Estimates, from a fitted model

Each compound, then its ML-estimated lattice thermal conductivity [W/(m K)]
In6Se3S4: 1.23
tin bismuth selenide SnBi$_{4}$Se$_{7}$: 0.84
TeSO$_{2}$: 2.03
scandium silver selenide ScAg$_{3}$Se$_{3}$: 0.481
GePbTe$_{3}$: 0.54
RuSeSn2: 2.20